{"compound": "interface between YB2 and AlGaN2(000-1)", "method": "ML-r2SCAN", "interface energy [J/m²]": 0.16}
{"compound": "interface between TiAl2 and AlSb(110)", "method": "ML-r2SCAN", "interface energy [J/m²]": 1.23}
{"compound": "Ti3SiC2 on 6H-SiC(0001)", "method": "ML-r2SCAN", "interface energy [J/m²]": 0.40}
{"compound": "interface between YIr2 and AlN(10-10)", "method": "ML-r2SCAN", "interface energy [J/m²]": 1.91}
{"compound": "interface between AuCu3 and SiGe(001)", "method": "ML-r2SCAN", "interface energy [J/m²]": 0.77}
{"compound": "interface between Zr3Au and In2AsP(001)", "method": "ML-r2SCAN", "interface energy [J/m²]": -0.89}
{"compound": "interface between SrSi and AlGaN2(0001)", "method": "ML-r2SCAN", "interface energy [J/m²]": 1.01}
{"compound": "NbRh on GaN(10-10)", "method": "ML-r2SCAN", "interface energy [J/m²]": 1.06}
{"compound": "PdAs2 on BAs(001)", "method": "ML-r2SCAN", "interface energy [J/m²]": 0.98}
{"compound": "interface between Li and 4H-SiC(0001)", "method": "ML-r2SCAN", "interface energy [J/m²]": 1.21}
{"compound": "interface between BeAu and InP(110)", "method": "ML-r2SCAN", "interface energy [J/m²]": 0.68}
{"compound": "interface between La2Sb and diamond(001)", "method": "ML-r2SCAN", "interface energy [J/m²]": 3.37}